Compound & Symmetry & System & Functional & Result \\
\hline
orthorhombic Ag4AuF5 (silver gold fluoride) & Immm & - & ML-r2SCAN & density 7.97 g/cm³ \\
SrTh5ZnSb5 & Pnma & neutral Zn vacancy, Zn-rich & ML-r2SCAN & unrelaxed formation energy 1.22 eV \\
Y6NiSn2 & P-62m & - & ML-r2SCAN & transverse sound speed 2.35 km/s \\
ZnTa2O6 & Pnma & neutral O vacancy, O-rich & ML-r2SCAN & unrelaxed formation energy 6.1 eV \\
monoclinic Sr4Ca4LaAl2Ir & Pm & - & ML-r2SCAN & resistivity times mean free path 46.1 ×10⁻¹⁶ Ω m² \\
tetragonal Sn3Sb3Au4S2 & I-42d & - & ML-r2SCAN+rVV10 & highest plasma frequency 3.11 eV \\
monoclinic BaMo2O7 (barium molybdenum oxide) & P21/c & - & ML-DD-r2SCANH with spin-orbit coupling & excess of the least direct gap over the band gap by DD-r2SCANH 0.026 eV \\
triclinic KRbNa2Bi2S7 & P-1 & - & ML-r2SCAN+rVV10 & hole density of states mass 4.7 m_e \\